| Formula | Symmetry | System | Theory | Result |
|---|---|---|---|---|
| Na5Br2Cl3 | #146 | for T = 300 K | ML-r2SCAN+rVV10 | isotopically pure lattice thermal conductivity 1.1 W/(m K) |
| Ba2SnO(NbO4)2 | #146 | for T = 300 K | ML-r2SCAN | isotopically pure lattice thermal conductivity 2.8 W/(m K) |
| RbLaMgTe3 | Cmcm | temperature: 300 | ML-r2SCAN+rVV10 | mean lattice thermal conductivity with one isotope of each element at 300 K by the Boltzmann equation in r2SCAN 0.8 W/(m K) |
| BaP4Te2 | Pnma | at 300 K | ML-r2SCAN+rVV10 | isotopically pure lattice thermal conductivity 2.3 W/(m K) |
| CdPoO3 | #148 | for T = 300 K | ML-r2SCAN | isotopically pure lattice thermal conductivity 2.6 W/(m K) |
| PbCN2 | #166 | for T = 300 K | ML-r2SCAN | isotopically pure lattice thermal conductivity 2.5 W/(m K) |
| CaLu2O4 | Cmcm | - | ML-r2SCAN | mean lattice thermal conductivity with one isotope of each element at 300 K by the Boltzmann equation in r2SCAN 7 W/(m K) |
| LaInN2 (lanthanum indium nitride) | #2 | for T = 300 K | ML-r2SCAN | isotopically pure lattice thermal conductivity 4 W/(m K) |
| C12H12N2O4 | #2 | - | ML-r2SCAN | mean lattice thermal conductivity with one isotope of each element at 300 K by the Boltzmann equation in r2SCAN 1.9 W/(m K) |
| NaMn2CrO6 (sodium manganese chromium oxide) | #1 | for T = 300 K | ML-r2SCAN+U | isotopically pure lattice thermal conductivity 11 W/(m K) |
| intermetallic LiScSn | #216 | temperature: 300 | ML-r2SCAN | mean lattice thermal conductivity with one isotope of each element at 300 K by the Boltzmann equation in r2SCAN 14 W/(m K) |
| TiTa2O7 | P63/mmc | at 300 K | ML-r2SCAN+rVV10 | isotopically pure lattice thermal conductivity 4 W/(m K) |
| Na3CsO2 (sodium cesium oxide) | #72 | for T = 300 K | ML-r2SCAN | isotopically pure lattice thermal conductivity 2.0 W/(m K) |
| AlGa3Ag2Ge3Se12 | #82 | for T = 300 K | ML-r2SCAN+rVV10 | isotopically pure lattice thermal conductivity 1.1 W/(m K) |
| Na3Y4Cd4AgF24 | #2 | for T = 300 K | ML-r2SCAN | isotopically pure lattice thermal conductivity 1.3 W/(m K) |
| NdCdPO | #129 | - | ML-r2SCAN | mean lattice thermal conductivity with one isotope of each element at 300 K by the Boltzmann equation in r2SCAN 6 W/(m K) |
| WMoN2S2 | Pm | temperature: 300 | ML-r2SCAN+rVV10 | mean lattice thermal conductivity with one isotope of each element at 300 K by the Boltzmann equation in r2SCAN 145 W/(m K) |
| Rb2Ra4O7 (rubidium radium oxide) | #136 | - | ML-r2SCAN | mean lattice thermal conductivity with one isotope of each element at 300 K by the Boltzmann equation in r2SCAN 0.9 W/(m K) |
| Ca4SbPO | I4mm | at 300 K | ML-r2SCAN | isotopically pure lattice thermal conductivity 3.0 W/(m K) |
| Mg3Zn4Hg8Te5S10 | #19 | - | ML-r2SCAN+rVV10 | mean lattice thermal conductivity with one isotope of each element at 300 K by the Boltzmann equation in r2SCAN 0.5 W/(m K) |
| RbSe2O6 | #4 | for T = 300 K | ML-r2SCAN | isotopically pure lattice thermal conductivity 0.6 W/(m K) |
| CuGaF6 | R-3 | at 300 K | ML-r2SCAN | isotopically pure lattice thermal conductivity 14 W/(m K) |
| BaSr3Pr2Y6S16 | #53 | for T = 300 K | ML-r2SCAN | isotopically pure lattice thermal conductivity 1.9 W/(m K) |
| IrF3 (iridium fluoride) | #227 | for T = 300 K | ML-r2SCAN | isotopically pure lattice thermal conductivity 9 W/(m K) |